Provenance: each value below was estimated by a machine-learned model emulating the named method, and none was calculated or measured. Some random noise has been added.

We consider an extra Zr atom between lattice sites adjacent to a single Cr interstitial in silicon (remark: all defects neutral), for which the ML-estimated HSE06 defect-pair binding energy is 1.0 eV.
The complex binding energy (sum of the two neutral formation energies minus that of the neutral pair) for the nearest-neighbour configuration of a vacancy left by a missing Hf atom and a single C atom replacing O in hafnon, HfSiO4, according to ML-estimated HSE06, is 6.2 eV.
The ML-estimated r2SCAN data give the segregation energy (best interface site versus semiconductor bulk, negative values favour pile-up) for substitutional Al at the junction of Ru and Ge(110) (remark: an idealized interface) as -0.80 eV.
The predicted defect-pair binding energy (all species neutral, positive for attraction) for the Mo_i defect in the first coordination shell of the H_i defect in zinc-blende CdTe, using ML-estimated HSE06, is about 2.3 eV.
